* In3AsP2 (Cc), C on P's site, in the growth that favours it most: ML-r²SCAN+rVV10 with HSE06 band edges (remark: further charges may be stable) formation energy (charge -1, Fermi level at VBM) 2.93 eV